Compound	Symmetry	Method	Electrical resistivity at 300 K [μΩ-cm]
V3Ti2C4	C2/m	ML-r2SCAN meta-GGA	39
GaPd3Te2	P-62c	ML-r2SCAN meta-GGA	50
Sc10Zr7SN20	C2/m	ML-PBEsol + spin-orbit coupling	61
BiGaY2	Cmcm	ML-PBEsol + spin-orbit coupling	62
BiAu2Ho5	I4/mcm	ML-PBEsol + spin-orbit coupling	131
CaPd9Sn2	P6/mmm	ML-r2SCAN meta-GGA	25
BiAuPd	R3m	ML-DFT (PBEsol)	22
Ag8Ge3	C2/m	ML-r2SCAN meta-GGA	19
Ag3Te	P4_2/n	ML-DFT (PBEsol)	51
Au2Ag8CaRb	Pmmm	ML-r2SCAN meta-GGA	9
Y2Zr6Bi2PPt7	Pm	ML-PBEsol + spin-orbit coupling	86
Mn7Cr2GeBi2O20	Cmmm	ML-DFT (PBEsol)	62
Zr2AlN3	Immm	ML-r2SCAN meta-GGA	25
RhCu	P63/mmc	ML-PBEsol + spin-orbit coupling	11
Pd2Y2Ge	P4/mbm	ML-r2SCAN meta-GGA	38
Ca3La	Fm-3m	ML-r2SCAN meta-GGA	54